Estimates, from a fitted model

For each compound: ML-estimated Debye θ [K]; ML-estimated highest Γ-point phonon frequency [cm⁻¹]
ReSi3W4: 363, 470
Ti3SeBr2: 256, 320
Ti3Pd0.74Au0.26: 353, 310
Ga1.6Mo5P1.4: 398, 430
SmFe4Ga8: 361, 280
V7Cu: 408, 310
Na0.1Cu0.9HfTe2: 184, 210
DyMn2Re3O12: 377, 820
Ag2NbBi2S8: 206, 380
PrAgSn: 252, 170
Mg7ZrSi2: 460, 310
CaPdSi: 281, 350
La7Co3: 155, 160
PAgTe2O7: 280, 1100
LaNi2P0.38Ge1.62 (space group I4/mmm, No. 139): 328, 290
Tb0.85Sm0.15 (space group P63/mmc, No. 194): 163, 130
YCo4.94Ni0.06 (space group P6/mmm, No. 191): 366, 300
PrSn: 234, 150
Nb4TlGe: 329, 290
YNiSn3: 241, 220
Ir4NiSi3: 294, 450
Ca2MnCd2As2O2: 246, 430
TaNi: 287, 260
CuRh2Se2.8Te1.2: 189, 260